Surrogate-model predictions

estimated r2SCAN+rVV10 gives Ni3S2 (01-12) on ZnSe (110) (remark: this method failed a lab check: work of separation) an interface separation energy of 1.21 J m-2.
estimated r2SCAN+rVV10 gives Ba2PdF6 (100) on SrAgP (10-10) an interface separation energy of 1.3 J m-2.
estimated r2SCAN+rVV10 gives the RuAl (110)/Al-terminated V2AlC (0001) interface (remark: this method has passed no lab check, and failed one on pairs that react) a work of interfacial separation per unit area of 4.03 J m-2.
estimated r2SCAN+rVV10 predicts that HfC (100) on Ba2ZrO4 (001) (remark: this method failed a lab check: work of separation) has an interface separation energy of 0.65 J m-2.
estimated r2SCAN+rVV10 gives Ti3B4 (001) on Ho (0001) an interface separation energy of 2.8 J m-2.
estimated r2SCAN+rVV10 predicts that V6Si5 (110) on ZrN (100) has an interface separation energy of 2.37 J m-2.
estimated r2SCAN+rVV10 gives R-3m Ti8C5(01-12) on P4/nmm PbBrF(001) (remark: this method failed a lab check: work of separation) an interface separation energy of 0.79 J m-2.
estimated r2SCAN+rVV10 gives MoSi2 (001) on ZnO (10-10) (remark: this method failed a lab check: work of separation) an interface separation energy of 2.28 J m-2.
estimated r2SCAN+rVV10 gives HfGe2 (010) on TiSi2 (001) (Cmcm) an interface separation energy of 2.49 J m-2.
estimated r2SCAN+rVV10 gives BaNbO3 (100) on BaSnO3 (100) (remark: this method failed a lab check: work of separation) an interface separation energy of 3.18 J m-2.
estimated r2SCAN+rVV10 predicts that Fm-3m Ni(100) on I4/mcm W2B(001) has an interface separation energy of 6.28 J m-2.
estimated r2SCAN+rVV10 gives Mg (0001) on KPrS2 (10-14) (remark: this method failed a lab check: work of separation) an interface separation energy of 0.44 J m-2.